# Surrogate-model predictions for known or invented materials (not simulated directly)

ML-DFT-r2SCAN predicts that Ir₂Os₂BaB₄ (P4̄) has a daylight through a 10 nm film of 27.4 %.